Estimates for ideal, clean interfaces

formula & functional & remark & work of separation [J/m²] \\
\hline
film of MoC(10-10) on Pb(111) & surrogate r2SCAN+rVV10 & - & 1.84 \\
film of TiSe(10-10) on Nb$_3$Au(100) & surrogate r2SCAN+rVV10 & - & 2.33 \\
Im-3m Li(110) on I4/mmm Li2CN2(101) & surrogate r2SCAN+rVV10 & this method failed a lab check: work of separation & 0.4 \\
film of V(100) on Ti$_8$C$_5$(01-12) & surrogate r2SCAN+rVV10 & - & 4.87 \\
P4/mbm V3B2(100) on P-4m2 Si3Ge(112) [diamond structure (110)] & surrogate r2SCAN+rVV10 & this method failed a lab check: work of separation & 3.69 \\
film of Ti$_2$GaC(10-10) on Si(110) & surrogate r2SCAN+rVV10 & this method failed a lab check: work of separation & 1.77 \\
Be(0001) in contact with MoSi$_2$(110) & surrogate r2SCAN+rVV10 & this method has passed no lab check, and failed one on pairs that react & 2.81 \\
P42/ncm AuBr(001) on P-3m1 CaMg2Sb2(0001) & surrogate r2SCAN+rVV10 & - & 0.37 \\
film of MgB$_4$(101) on PrOI(001) & surrogate r2SCAN+rVV10 & - & 0.38 \\
Fm-3m Co2MnSi(111) on P6322 Ni3N(0001) & surrogate r2SCAN+rVV10 & - & 4.17 \\
film of Tb(0001) on Zr$_3$Te(101) & surrogate r2SCAN+rVV10 & - & 2.32 \\
film of MnSb(10-11) on YCu$_5$(10-10) & surrogate r2SCAN+rVV10 & - & 2.46 \\
film of Ir(110) on HfRu(111) & surrogate r2SCAN+rVV10 & - & 5.91 \\
Sr(111) in contact with Y-terminated YB$_2$(0001) & surrogate r2SCAN+rVV10 & this method has passed no lab check, and failed one on pairs that react & 1.1 \\
CuZn(110) in contact with diamond-structured C(110) & surrogate r2SCAN+rVV10 & this method failed its lab check & 2.97 \\
film of Mo(100) on W$_2$C(111) & surrogate r2SCAN+rVV10 & - & 5.3 \\
P6/mmm NdGa2(0001) on P6222 NbSi2(0001) & surrogate r2SCAN+rVV10 & - & 3.02 \\
film of Pd$_3$B(010) on Ti$_3$Ge(101) & surrogate r2SCAN+rVV10 & - & 3.94 \\
Pm-3m NbIr3(100) on Pm-3m KZnF3(100) & surrogate r2SCAN+rVV10 & this method failed a lab check: work of separation & 1.86 \\
P63/mcm Ti5Si3(0001) on Fm-3m HoS(100) & surrogate r2SCAN+rVV10 & - & 1.97 \\
film of cubic BN(111)B on Cr$_2$O$_3$(0001) & surrogate r2SCAN+rVV10 & - & 4.72 \\
TiN(001) in contact with Mg-terminated KMgF$_3$(001) & surrogate r2SCAN+rVV10 & this method failed a lab check: a work of adhesion's change between two substrates & 0.58 \\
Ag(111) in contact with CeO$_2$(111) & surrogate r2SCAN+rVV10 & this method failed a lab check: a work of adhesion's change between two substrates & 0.9 \\
film of Pd$_{13}$Te$_3$(100) on NdSb(100) & surrogate r2SCAN+rVV10 & - & 2.25 \\
film of SiGe(110) on Ba$_2$MgWO$_6$(100) & surrogate r2SCAN+rVV10 & - & 1.15 \\
film of Tl(10-10) on Cr$_5$B$_3$(001) & surrogate r2SCAN+rVV10 & - & 2.28 \\
P4/nmm BiOBr(001) on I4/mmm SnF4(001) & surrogate r2SCAN+rVV10 & - & 0.23 \\
film of ScPt$_3$(100) on Ti$_2$C(100) & surrogate r2SCAN+rVV10 & - & 4.2 \\
film of NbRu(101) on TlBiTe$_2$(0001) & surrogate r2SCAN+rVV10 & this method failed a lab check: work of separation & 1.75 \\
film of Al$_4$C$_3$(0001) on SrCuAs(10-10) & surrogate r2SCAN+rVV10 & - & 0.92 \\
Nb(110) on AlPO4(10−12) (berlinite structure) & surrogate r2SCAN+rVV10 & this method failed a lab check: a work of adhesion's change between two substrates & 1.97 \\
film of TiSb$_2$(101) on La$_2$O$_2$Te(103) & surrogate r2SCAN+rVV10 & this method failed a lab check: work of separation & 0.84 \\